Machine-learning estimates, not calculations

A nitrogen interstitial defect complexed with a sodium interstitial defect in 4H-SiC was studied in estimated HSE06, where its E_bind (N_i[-1] + Na_i[+1] → (N_i–Na_i)[0], positive if bound) equals 1.36 eV.

Be on Hf's site next to Ca on Hf's site in monoclinic HfO2 (P21/c) was studied in ML-predicted HSE06, where its E_bind (neutral defects, positive if bound) equals 1.64 eV.

Carbon incorporated on the lanthanum sublattice complexed with magnesium incorporated on the lanthanum sublattice in rhombohedral perovskite LaAlO3 was studied in estimated HSE06, where its E_bind (C_La[-1] + Mg_La[-1] → (C_La–Mg_La)[-2], positive if bound) equals 0.43 eV.

Within ML-predicted HSE06, cadmium incorporated on the aluminum sublattice complexed with a lithium interstitial defect in α-Al2O3 is found to have an E_bind (Cd_Al[-1] + Li_i[+1] → (Cd_Al–Li_i)[0], positive if bound) of 0.64 eV.

Selenium incorporated on the arsenic sublattice complexed with titanium incorporated on the gallium sublattice in zinc-blende GaAs was studied in ML-estimated HSE06, where its E_bind (Se_As[+1] + Ti_Ga[0] → (Se_As–Ti_Ga)[+1], positive if bound) equals 0.16 eV.

Within ML-HSE06, silver on a lattice site complexed with boron on a lattice site in diamond cubic Si is found to have an E_bind (Ag_Si[+1] + B_Si[-1] → (Ag_Si–B_Si)[0], positive if bound) of 0.64 eV.

Lutetium incorporated on the aluminum sublattice complexed with a nitrogen self-interstitial in 2H-AlN was studied in ML-estimated HSE06, where its E_bind (Fermi energy at the conduction band edge, positive if bound) equals 0.95 eV.

Within estimated HSE06, a chromium interstitial defect complexed with a lithium interstitial defect in Ge-I is found to have an E_bind (neutral defects, positive if bound) of 0.41 eV.